{"formula": "Ag0.5K0.5NbO3/Sr0.5Ca0.5Zr0.25Sn0.75O3 heterojunction grown on SrTiO3(001)", "xc": "an ML model of a dielectric-dependent hybrid + SOC", "remark": "this method failed a lab check", "conduction-band edge of the second layer above that of the first layer [eV]": 2.12}
{"formula": "Pb0.5Sr0.5HfO3/K0.5Ag0.5Ta0.5Nb0.5O3 heterojunction grown on SrTiO3(001)", "xc": "an ML model of a dielectric-dependent hybrid + SOC", "remark": "this method failed a lab check", "conduction-band edge of the second layer above that of the first layer [eV]": -1.56}